Approximate values from a learned model for known or invented materials (not calculations)

[ML-r2SCAN] TaRh3 on InGaP2(110): interfacial energy = 0.30 J/m2
[ML-r2SCAN] Fe6LaGe (P4/mmm), (001) surface: r2SCAN-calculated sulfur adsorption energy ΔE_S = -3.20 eV
[ML-HSE06] trigonal Zr9In4WN18 (P-3m1): predicted band gap = 1.39 eV
[ML-r2SCAN+rVV10 with HSE06 band edges] Cmcm YGe(010) on Fm-3m CaSe(100), fit 2 (remark: this method failed a lab check): n-type SBH = 0.36 eV